Machine-learning estimates, not calculations

We ran estimated HSE on P on Si's site next to a vacancy of Si in 4H-SiC (P63mc) and found that its binding energy (positive = bound) for (P_Si–V_Si)^{3-} formed from P_Si^{+} + V_Si^{4-} is 1.92 eV.
We ran surrogate HSE on the hydrogen-nickel pair (H_i–Ni_i) in AlN and found that its binding energy (positive = bound) for EF at midgap is 0.71 eV.
When F on O's site next to W on Zr's site in monoclinic ZrO2 (P21/c) is calculated with ML-predicted HSE, the binding energy (positive = bound) for (F_O–W_Zr)^{0} formed from F_O^{+} + W_Zr^{-} is 0.3 eV.
When Fe on Ga's site next to interstitial K in beta-Ga2O3 (C2/m) is calculated with estimated HSE, the binding energy (positive = bound) for (Fe_Ga–K_i)^{+} formed from Fe_Ga^{0} + K_i^{+} is 0.1 eV.
We ran ML-predicted HSE on the aluminum-manganese pair (Al_Mo–Mn_Mo) in 2H-MoS2 (P6_3/mmc) and found that its binding energy (positive = bound) for (Al_Mo–Mn_Mo)^{2-} formed from Al_Mo^{2-} + Mn_Mo^{0} is 0.63 eV.
When the beryllium-oxygen pair (Be_C–O_i) in C (Fd-3m) is calculated with ML-HSE, the binding energy (positive = bound) for (Be_C–O_i)^{+} formed from Be_C^{+} + O_i^{0} is 4.58 eV.
We ran ML-HSE on C on N's site next to Mo on B's site in BN (F-43m) and found that its binding energy (positive = bound) for (C_N–Mo_B)^{-} formed from C_N^{-} + Mo_B^{0} is 0.39 eV.
When the carbon-iodine pair (C_Zn–I_Se) in ZnSe is calculated with estimated HSE, the binding energy (positive = bound) for EF at the VBM is -0.68 eV.